A fitted model's guesses (not calculations)

tetragonal Ag2Hf5Sb in I4/mcm
functional: ML-DFT (r2SCAN)
plasmonic quality factor −ε1/ε2 at 633 nm: 0.12